Formula	Symmetry	System	Functional	Remark	Result
monolayer MoSSe (S side down) on Al(110)	-	-	ML-r2SCAN+rVV10	-	unrelaxed separation energy per unit area 0.75 J m⁻²
FrK2Br3	P-3m1	-	ML-r2SCAN+rVV10	without LO-TO splitting	top zone-centre optical mode 146 cm^-1
single-layer gallium telluride supported on titanium carbide (100)	-	-	ML-r2SCAN+rVV10 with HSE06 band edges	this method failed a lab check	electron barrier height 0.91 eV
Pt2Ca3Ge	P21	(100) surface	an ML model of the study of adsorption in HSE06 (starting from r2SCAN's structures)	-	adsorption energy E_ads of H at the HSE06 level -0.60 eV